# Properties predicted by machine learning for possibly hypothetical materials (not first-principles results)

compound  symmetry  case  method  remark  result
Y2Al2Ga3  Cmcm  -  ML-r2SCAN  -  predicted energy gap 0.00 eV
CaSn$_2$F$_6$  No. 2  $\mathrm{Sb_{Sn}}$ defect, in the growth that favours it most  ML-r²SCAN+rVV10 with HSE06 band edges  further charges may be stable  defect formation enthalpy with the Fermi energy at midgap 0.65 eV